Estimates from a network trained on simulations for real and hypothetical materials.

Mg4TeS3 (P-43m), S on Mg's site / ML-r2SCAN with HSE06 band edges (remark: further charges may be stable) / transition level ε(+1/0) measured from the VBM: 0.77 eV
ZnB3N3Te (P-3), N on Zn's site / ML-r2SCAN with HSE06 band edges (remark: further charges may be stable) / transition level ε(+1/0) measured from the VBM: 0.24 eV
K3VO3Se (P21/m), interstitial H / ML-HSE06 (remark: further charges may be stable) / transition level ε(+1/0) measured from the VBM: 2.19 eV
topaz-type Al2GeO4F2, point defect Se_Ge / ML-r2SCAN with HSE06 band edges (remark: further charges may be stable) / transition level ε(+1/0) measured from the VBM: 2.74 eV
ordered Al0.875Sc0.125N (Cm, #8), point defect V_N / ML-r2SCAN with HSE06 band edges (remark: further charges may be stable) / transition level ε(+1/0) measured from the VBM: 3.84 eV
LaInO3 (P63cm), La vacancy / ML-HSE06 (remark: further charges may be stable) / transition level ε(+1/0) measured from the VBM: 1.29 eV
Zn2TiO4 (R3m, #160), point defect Nb_Ti / ML-DD-RSH-CAM (remark: further charges may be stable) / transition level ε(+1/0) measured from the VBM: 4.15 eV
TiNbSbO6 (Pna2_1, #33), point defect Sb_i / ML-r2SCAN with HSE06 band edges (remark: further charges may be stable) / transition level ε(+1/0) measured from the VBM: 2.71 eV